Machine-learning estimates for real and hypothetical materials (not calculations):

| Formula | Functional | Remark | Valence band step from Hg0.625Mg0.375Se0.5Te0.5 to GaAs0.25Sb0.75 [eV] |
|---|---|---|---|
| GaAs1−xSbx (x = 0.75)/Hg0.625Mg0.375Se0.5Te0.5 heterostructure (substrate: GaAs(001)) | ML-HSE06 + SOC | this method failed a lab check | 0.65 |